Neither calculated nor measured, every value below is a machine-learned model's estimate of what the named method would find. Some random noise has been added.

Within the surrogate HSE06 hybrid DFT approximation, the binding energy (positive if they attract) (between neutral defects) for Ta substituting for Ge adjacent to As substituting for Ge (Ta_Ge–As_Ge) in zinc-blende Si₀.₅Ge₀.₅ (an ordered alloy) takes the value about 0.3 eV.
Going by surrogate HSE06 hybrid DFT, the binding energy (positive if they attract) (between neutral defects) for a La–Ta defect pair (La(Ge)–Taᵢ) in diamond-cubic germanium (Fd3̄m) should be 2.3 eV.
[surrogate HSE06 hybrid DFT] The E_bind (positive if bound) for neutral defects for Bi on Ge's site next to La on Ge's site in zinc-blende SiGe (F-43m, an ordered alloy) is 1.0 eV.
The short answer is that the surrogate HSE06 hybrid DFT interstitial trapping energy for the complex formed when an extra Li atom between lattice sites joins the dopant-decorated vacancy Bi2V in germanium (Ge) (remark: all defects neutral) is 0.8 eV.
According to surrogate HSE06 hybrid DFT, the trap binding energy (last interstitial only, all species neutral, positive if trapped) for the defect in Si made by adding a single O interstitial to a dopant-vacancy complex of composition As4V equals 0.9 eV.
The predicted stepwise interstitial binding energy for Fe at an interstitial site held at a vacancy with two S on neighbouring lattice sites in α-germanium (remark: all defects neutral), using surrogate HSE06 hybrid DFT, is about 2.9 eV.
Here the complex binding energy (positive = bound) for neutral defects for Co on Si's site next to interstitial Fe in zinc-blende SiGe (F-43m, an ordered alloy) is given by surrogate HSE06 hybrid DFT as 1.8 eV.
Density functional theory with surrogate HSE06 hybrid DFT puts the pairing energy (neutral defects, energy cost of separating the pair) for Alᵢ–Crᵢ in Si at 1.2 eV.
For the InCV cluster in Ge (remark: all defects neutral), the surrogate HSE06 hybrid DFT total cluster binding energy is 1.2 eV.
Surrogate HSE06 hybrid DFT puts the trap binding energy (last interstitial only, all species neutral, positive if trapped) for the complex formed when Co at an interstitial site joins a vacancy decorated with four Mg on adjacent substitutional sites in Ge at 2.0 eV.
